Surrogate-model predictions

[ML-predicted r2SCAN meta-GGA] C54 TiSi₂ (space group Fddd, orthorhombic), migration of the K_Si–Vac_Si pair: migration barrier = 1.89 eV